Formula, Method, Remark, Formation energy per atom (ΔEf) [eV/atom]
a-Si0.78Mg0.22O1.599N0.12, ML-r2SCAN, a learned potential made the glass, -2.75
a-Ga6Se52S42, ML-r²SCAN+D3, a learned potential made the glass, 0.01